According to ML-DFT-r2SCAN, Ag as a dilute alloying solute in bcc tantalum has a heat of solution from its element of 1.0 eV.
According to ML-DFT-r2SCAN, Bi as a dilute alloying solute in gold [Fm-3m, cubic] has a heat of solution from its element of 0.7 eV.